The standard ML-estimated bulk modulus of HgS$_{0.1}$Se$_{0.9}$ is 58 GPa.
The standard ML-estimated bulk modulus of C1 In1 Y2 is 74 GPa.
The standard ML-estimated bulk modulus of Cr1 Cs1 Se2 is 44.3 GPa.
The standard ML-estimated bulk modulus of Al1 Mn1 Zr1 is 137 GPa.
The standard ML-estimated bulk modulus of B0.1Li1.9O4.941Si1.941 is 77 GPa.